Machine-learning estimates, not calculations

Q: What does estimated HSE06 give for Na at a site normally held by Hf with an interstitial K atom as its nearest neighbour in monoclinic HfO2?
A: The binding energy for Na_Hf(0) + K_i(+1) → Na_Hf–K_i(+1) is 0.71 eV.

Task: estimate the ML-r2SCAN result for He(i)(+2) in SiC (4H).
Answer: kinetic barrier to long-range diffusion 2.09 eV

Q: What does ML-estimated HSE06 give for the K_Al substitutional defect paired with a vacancy on the O sublattice at nearest-neighbour distance in θ-Al2O3?
A: The fixed-charge binding energy (q = -2) is 1.19 eV.

Task: estimate the estimated HSE06 result for vanadium in an interstitial position paired with a Mo atom occupying a Ga lattice site in gallium nitride (GaN).
Answer: pair binding energy (Mo_Ga^2+ + vanadium_i^2+ -> (Mo_Ga-vanadium_i)^4+, positive if bound) -1.21 eV

Q: What does estimated HSE06 give for In occupying one Ga site in the first coordination shell of the K-on-Ga substitution in β-Ga2O3 (remark: shallow levels aren't counted)?
A: The E_C − ε(0/-1) is 2.73 eV.

Q: What does ML-HSE06 give for W substituting for Zr paired with substitutional Ti on the Zr site at nearest-neighbour distance in monoclinic ZrO2 (remark: shallow levels aren't counted)?
A: The E(+2/+1) − E_VBM is 3.04 eV.

Task: estimate the ML-predicted HSE06 result for the Be_Si-V_O complex in low quartz (SiO2).
Answer: neutral-state association energy 5.35 eV

Q: What does ML-estimated HSE06 give for a complex of C substituting for Si and interstitial Si at nearest-neighbour separation in diamond cubic Si [Fd-3m]?
A: The energy lowering upon pairing, C_Si(0) + Si_i(+2) → C_Si–Si_i(+2) is 0.77 eV.

Task: estimate the ML-predicted HSE06 result for Ag(Al) diffusing via V(Al) with charge -5 in wurtzite AlN.
Answer: migration barrier 2.34 eV

Q: What does ML-estimated HSE06 give for La on Ga's site next to Si on Ga's site in zinc-blende GaAs?
A: The binding energy (positive if they attract) (La_Ga(0) + Si_Ga(+1) → La_Ga–Si_Ga(+1)) is 0.13 eV.